Machine-learning estimates, not calculations

| Compound | Symmetry | Case | Method | Remark | Result |
|---|---|---|---|---|---|
| ferroelectric orthorhombic hafnium dioxide | - | Sc–In complex (Sc_Hf–In_Hf) | ML-estimated HSE06 | shallow levels aren't counted | E(0/−2) - E_VBM 1.14 eV |
| α-quartz silicon dioxide | P3221 | K–Cu complex (K_i–Cu_i) | ML-estimated HSE06 | - | association energy (energy cost of separating the pair) for Cu_i′ + K_i′ ⇌ (Cu_i-K_i)′′ 0.01 eV |
| m-zirconium oxide | - | Na–Ba complex (Na_Zr–Ba_Zr) | estimated HSE06 | - | association energy (energy cost of separating the pair) for Ba_Zr^× + Na_Zr′ ⇌ (Ba_Zr-Na_Zr)′ 1.72 eV |
| bixbyite In2O3 | Ia-3 | Ca on In's site next to interstitial Cr | ML-predicted HSE06 | - | association energy (energy cost of separating the pair) for Ca_In^× + Cr_i^••• ⇌ (Ca_In-Cr_i)^••• 1.14 eV |